# Machine-learning estimates (not first-principles results)

ML-r²SCAN+rVV10 gives monolayer MoSi2N4 on Sc(10-10) a unrelaxed work of separation of 0.48 J/m².
ML-r²SCAN+rVV10 gives monolayer HfSe2 on Ir(111) a unrelaxed work of separation of 1.15 J/m².
ML-r²SCAN+rVV10 predicts that monolayer BiOBr on Sc(10-10) has a unrelaxed work of separation of 2.23 J/m².
ML-r²SCAN+rVV10 predicts that monolayer WSe2 on Rh(110) has a unrelaxed work of separation of 1.39 J/m².
ML-r²SCAN+rVV10 gives a titanium disulfide contact to tin disulfide monolayer a unrelaxed work of separation of 0.23 J/m².
ML-r²SCAN+rVV10 predicts that an aluminum(110) contact to bismuth oxychloride monolayer has a unrelaxed work of separation of 0.34 J/m².
ML-r²SCAN+rVV10 gives monolayer MoS2 on Tl(10-10) a unrelaxed work of separation of 0.45 J/m².
ML-r²SCAN+rVV10 predicts that monolayer SnSe on Pt(111) has a unrelaxed work of separation of 1.91 J/m².
ML-r²SCAN+rVV10 predicts that an iridium ditelluride contact to bismuth oxybromide monolayer has a unrelaxed work of separation of 0.23 J/m².
ML-r²SCAN+rVV10 gives a vanadium diselenide contact to zirconium trisulfide monolayer a unrelaxed work of separation of 0.29 J/m².
ML-r²SCAN+rVV10 predicts that a tin(101) contact to bismuth oxybromide monolayer has a unrelaxed work of separation of 0.26 J/m².
ML-r²SCAN+rVV10 gives a nickel disilicide (110) contact to germanium selenide monolayer a unrelaxed work of separation of 0.72 J/m².
ML-r²SCAN+rVV10 gives a tantalum nitride (100) contact to bismuth selenide monolayer a unrelaxed work of separation of 2.72 J/m².
ML-r²SCAN+rVV10 predicts that a cadmium(10-10) contact to MoSSe monolayer (Se side down) has a unrelaxed work of separation of 0.43 J/m².
ML-r²SCAN+rVV10 predicts that a zirconium silicon telluride contact to tin monosulfide monolayer has a unrelaxed work of separation of 0.33 J/m².
ML-r²SCAN+rVV10 gives a tin(101) contact to phosphorene monolayer a unrelaxed work of separation of 0.45 J/m².
ML-r²SCAN+rVV10 predicts that a bismuth(01-12) contact to arsenene monolayer has a unrelaxed work of separation of 0.34 J/m².
ML-r²SCAN+rVV10 predicts that monolayer MoSSe (S side down) on Zr(10-10) has a unrelaxed work of separation of 3.75 J/m².
ML-r²SCAN+rVV10 gives monolayer ZrSe3 on Au(110) a unrelaxed work of separation of 1.08 J/m².
ML-r²SCAN+rVV10 gives an iridium(111) contact to titanium trisulfide monolayer a unrelaxed work of separation of 2.11 J/m².
ML-r²SCAN+rVV10 gives monolayer BiOCl on Re(10-10) a unrelaxed work of separation of 0.64 J/m².
ML-r²SCAN+rVV10 gives a palladium(100) contact to molybdenum ditelluride monolayer a unrelaxed work of separation of 1.71 J/m².
ML-r²SCAN+rVV10 gives a Td-WTe2 contact to tin diselenide monolayer a unrelaxed work of separation of 0.25 J/m².
ML-r²SCAN+rVV10 predicts that a rhenium(10-10) contact to lead iodide monolayer has a unrelaxed work of separation of 0.66 J/m².
ML-r²SCAN+rVV10 gives monolayer GaTe on Pb(110) a unrelaxed work of separation of 0.32 J/m².
ML-r²SCAN+rVV10 gives monolayer arsenene on Au(110) a unrelaxed work of separation of 1.00 J/m².
ML-r²SCAN+rVV10 gives monolayer SnSe on TiS2 a unrelaxed work of separation of 0.41 J/m².
ML-r²SCAN+rVV10 gives a ruthenium(0001) contact to lead iodide monolayer a unrelaxed work of separation of 0.71 J/m².
ML-r²SCAN+rVV10 gives a rhodium ditelluride contact to zirconium trisulfide monolayer a unrelaxed work of separation of 0.28 J/m².
ML-r²SCAN+rVV10 gives a tin(100) contact to tin selenide monolayer a unrelaxed work of separation of 0.55 J/m².
ML-r²SCAN+rVV10 predicts that a palladium(111) contact to lead iodide monolayer has a unrelaxed work of separation of 1.11 J/m².